However they are worded, all statements below give machine-learned estimates of the named method's results, not calculations or measurements. Some random noise has been added.

For the segregation energy (negative when the best interface site is more stable than a site inside the semiconductor) of NiGe on Ge(111) with an extra Zn atom between lattice sites at the interface (remark: an idealized interface), ML-predicted DFT-r2SCAN yields -2.22 eV.
Result for the Ir2Si/Ge(110) heterointerface hosting Ru at an interstitial site (remark: an idealized interface), ML-predicted DFT-r2SCAN level, dopant segregation energy: about -3.6 eV.
This section concerns substitutional Te on the Ge site at the Ge(110) face beneath a layer of Cu (remark: an idealized interface), whose interface segregation energy (lowest-energy interface site minus semiconductor bulk site) in ML-predicted DFT-r2SCAN is -1.6 eV.
The entry for substitutional P at the junction of Nb3Ge and Si(100) (remark: an idealized interface) records the ML-predicted DFT-r2SCAN bulk-to-interface transfer energy (dopant energy at the best interface site minus that in the semiconductor) as -0.88 eV.
The ML-predicted DFT-r2SCAN functional places the interfacial segregation energy (energy at the preferred interface site, taking the semiconductor interior as zero) for an extra S atom between lattice sites at the boundary between SiGe(100) and a film of V3Ge (remark: an idealized interface) at -2.42 eV.
Q: What is the ML-predicted DFT-r2SCAN interface segregation energy (lowest-energy interface site minus semiconductor bulk site) for the Pt interstitial sitting between the a-Mg0.8Al0.2O1.1 film and the Si(100) surface (remark: an idealized interface; a learned potential made the glass)? A: -0.7 eV.
Here the bulk-to-interface segregation energy for one Cr atom in an interstitial position at the buried interface of HfRh-covered Si(100) (remark: an idealized interface) is given by ML-predicted DFT-r2SCAN as about -2.0 eV.
Next is a single Ta interstitial at the Si(100) face beneath a layer of Yb (fcc) (remark: an idealized interface), where ML-predicted DFT-r2SCAN puts the segregation energy (final minus initial energy as the dopant leaves the semiconductor interior for the best interface site) at -0.7 eV.
For the bulk-to-interface transfer energy (dopant energy at the best interface site minus that in the semiconductor) of an interstitial Cu atom at the Na/SiGe(100) interface (remark: an idealized interface), ML-predicted DFT-r2SCAN yields -1.3 eV.
[ML-predicted DFT-r2SCAN] The interface segregation energy (lowest-energy interface site minus semiconductor bulk site) for a single C atom replacing Si sitting between the Rh2Si film and the Si(111) surface (remark: an idealized interface) is about -0.72 eV.
ML-predicted DFT-r2SCAN | the Cl interstitial where V2H meets Si(100) (remark: an idealized interface) | best-site segregation energy (interface minus semiconductor interior) | about -1.3 eV
For a system consisting of the S_Si substitutional defect at an interface site in the a-Si0.7Ge0.3O2/Si(100) stack (remark: an idealized interface; a learned potential made the glass), the ML-predicted DFT-r2SCAN segregation energy (dopant energy at the best interface site minus that inside the semiconductor) is -2.7 eV.
ML-predicted DFT-r2SCAN minimum segregation energy (interface minus semiconductor interior, at the most favourable site) for one Co atom in an interstitial position at the junction of NiAl and Ge(110) (remark: an idealized interface): -2.6 eV.
Result for the S-on-Si substitution at the buried interface of a-Al0.6Ti0.4O1.7-covered Si(100) (remark: an idealized interface; a learned potential made the glass), ML-predicted DFT-r2SCAN level, energy of segregation (dopant at the optimal interface site minus dopant in the semiconductor): -1.3 eV.
The entry for Cu at an interstitial site at the boundary between Si(100) and a film of a-Zn0.7Zr0.3O1.3 (remark: an idealized interface; a learned potential made the glass) records the ML-predicted DFT-r2SCAN segregation energy as -0.9 eV.
